Properties predicted by machine learning for known or invented materials

Calculations on RbBi4F13 in I4/m, No. 87 with ML-r²SCAN+rVV10 yield a first-order pressure coefficient of the electronic gap of 12 meV/GPa.